ML-r2SCAN+rVV10 gives Bi5 Ca2 Sc1 (space group I4/mmm, tetragonal) a reflectance (dip in reflectance) of 55.9 %. ML-r2SCAN meta-GGA predicts that Sc6Ni16Mg7 (space group Fm-3m) has an elastic constant (C12) of 82 GPa. ML-r2SCAN+rVV10 predicts that a-Al₂₇B₁₈C₄₉N₆ (density 2.850 g/cm³) (remark: a learned potential made the glass; the potential biases the coordination) has a mean coordination of 4.0. ML-r2SCAN meta-GGA predicts that Li2 Mg1 Ni1 (space group P4mm, tetragonal) has an interband ε2 (1 eV) of 27.6.